A fitted model's guesses for real and hypothetical materials:

1. Au3NaCs3 in No. 12: ML-DFT-r2SCAN absorption of a small sphere in water (400 to 700 nm) 16.0 μm²/μm³
2. V4AgSbC2 in P-6m2: ML-DFT-r2SCAN absorption of a small sphere in water (400 to 700 nm) 15.4 μm²/μm³
3. AgPtMg2Ba in No. 107: ML-DFT-r2SCAN absorption of a small sphere in water (400 to 700 nm) 28.8 μm²/μm³
4. Pd5Cu5Zn2Al8 in No. 194: ML-DFT-r2SCAN absorption of a small sphere in water (400 to 700 nm) 15.8 μm²/μm³
5. Ca3Mg8Zn3 in Immm: ML-DFT-r2SCAN absorption of a small sphere in water (400 to 700 nm) 19.3 μm²/μm³
6. Y4WTa in No. 12: ML-DFT-r2SCAN absorption of a small sphere in water (400 to 700 nm) 14.7 μm²/μm³
7. Pd4Ir3Zn9Mg2 in No. 8: ML-DFT-r2SCAN absorption of a small sphere in water (400 to 700 nm) 19.4 μm²/μm³
8. InMnY in No. 12: ML-DFT-r2SCAN absorption of a small sphere in water (400 to 700 nm) 18.1 μm²/μm³
9. Pt2AsTe in P-6m2: ML-DFT-r2SCAN absorption of a small sphere in water (400 to 700 nm) 18.8 μm²/μm³
10. GaAlZr2Si2 in No. 160: ML-DFT-r2SCAN absorption of a small sphere in water (400 to 700 nm) 11.4 μm²/μm³
11. Ga12Al3La6CaSr2 in No. 2: ML-DFT-r2SCAN absorption of a small sphere in water (400 to 700 nm) 14.5 μm²/μm³
12. Be2Fe21B4Mo5Ir7 in No. 12: ML-DFT-r2SCAN absorption of a small sphere in water (400 to 700 nm) 10.8 μm²/μm³
13. Ga3AlSc3 in No. 38: ML-DFT-r2SCAN absorption of a small sphere in water (400 to 700 nm) 17.2 μm²/μm³
14. Ag3Rb4Br10 in No. 139: ML-r2SCAN+rVV10 absorption of a small sphere in water (400 to 700 nm) 9.1 μm²/μm³
15. HfSc4TiAg4 in P4mm: ML-DFT-r2SCAN absorption of a small sphere in water (400 to 700 nm) 20.7 μm²/μm³
16. Mn2SiGe3 in No. 69: ML-DFT-r2SCAN absorption of a small sphere in water (400 to 700 nm) 10.2 μm²/μm³
17. Pt6SnTe2 in I4mm: ML-DFT-r2SCAN absorption of a small sphere in water (400 to 700 nm) 14.3 μm²/μm³
18. Cu12GaIn6Al6Ba in No. 71: ML-DFT-r2SCAN absorption of a small sphere in water (400 to 700 nm) 12.0 μm²/μm³
19. PtAl3Sc4 in No. 25: ML-DFT-r2SCAN absorption of a small sphere in water (400 to 700 nm) 22.5 μm²/μm³
20. Zr3IrSe in Cmcm: ML-DFT-r2SCAN absorption of a small sphere in water (400 to 700 nm) 16.2 μm²/μm³
21. FeMo5Mn6 in No. 71: ML-DFT-r2SCAN absorption of a small sphere in water (400 to 700 nm) 9.3 μm²/μm³
22. InAg6Yb5 in No. 10: ML-DFT-r2SCAN absorption of a small sphere in water (400 to 700 nm) 30.0 μm²/μm³
23. PdTi5 in No. 123: ML-DFT-r2SCAN absorption of a small sphere in water (400 to 700 nm) 15.9 μm²/μm³
24. MnPu2Ge4Sb2 in No. 191: ML-DFT-r2SCAN absorption of a small sphere in water (400 to 700 nm) 12.6 μm²/μm³
25. RhPt2Zn3 in P4/mmm: ML-DFT-r2SCAN absorption of a small sphere in water (400 to 700 nm) 19.2 μm²/μm³
26. La3CS2 in No. 12: ML-DFT-r2SCAN absorption of a small sphere in water (400 to 700 nm) 12.2 μm²/μm³
27. Y5Sb2P in No. 62: ML-r2SCAN+rVV10 absorption of a small sphere in water (400 to 700 nm) 15.4 μm²/μm³
28. Zn5Ag in No. 65: ML-DFT-r2SCAN absorption of a small sphere in water (400 to 700 nm) 7.48 μm²/μm³
29. Ga2NiCa2 in No. 129: ML-DFT-r2SCAN absorption of a small sphere in water (400 to 700 nm) 29.3 μm²/μm³
30. ZnIrScCa in No. 111: ML-DFT-r2SCAN absorption of a small sphere in water (400 to 700 nm) 21.5 μm²/μm³
31. Pd2Zr3Mg35 in No. 29: ML-DFT-r2SCAN absorption of a small sphere in water (400 to 700 nm) 11.2 μm²/μm³
32. ZnCu3La in No. 107: ML-DFT-r2SCAN absorption of a small sphere in water (400 to 700 nm) 24.2 μm²/μm³